ML estimates for possibly hypothetical materials (not simulated directly).

ML-r²SCAN run on NbLi3S4 (space group #215) finished: largest phonon frequency in the Brillouin zone = 496 cm⁻¹
ML-r²SCAN run on In2Mn4Y (space group #136) finished: −ε_1/ε_2 at 633 nm = 0.15
ML-r2SCAN+rVV10 run on SnGaAl3Tm3Ca (space group #137) finished: bare intraband plasma frequency ħω_p = 2.75 eV
ML-r2SCAN + spin-orbit coupling run on GaBiV2O6 (space group #2) finished: conduction-band spin splitting Δ_c = 0.0 meV